Machine-learning estimates, not calculations

* 4H-SiC [P63mc], interstitial Be and Mg on the C sublattice side by side: ML-predicted HSE06 energy released by the reaction Mg_C(-2) + Be_i(+2) → Mg_C–Be_i(0) 3.5 eV
* wurtzite GaN [P63mc], Li_i interstitial beside a N vacancy: estimated HSE06 binding energy associated with v_N(+1) + Li_i(+1) → v_N–Li_i(+2) -0.19 eV
* α-quartz GeO2 [P3121], interstitial K atom in the first coordination shell of one Br atom in place of a host O atom: ML-predicted HSE06 neutral-state association energy 2.31 eV
* corundum (Al2O3), Ca on Al's site next to Hf on Al's site: ML-HSE06 pair binding energy (Ca_Al(0) + Hf_Al(+1) → Ca_Al–Hf_Al(+1)) 0.4 eV